Estimated by a model fitted to DFT

Calculations on Ta2N(0001)/PrAlO3(0001) with ML-r2SCAN+rVV10 (remark: this method failed a lab check: work of separation) yield an ideal work of separation of 2.2 J/m^2.